{"formula": "NbPd3 on O-terminated diamond(001)", "xc": "ML-r2SCAN with HSE06 band edges", "remark": "this method failed a lab check", "Schottky barrier height for electrons [eV]": 3.05}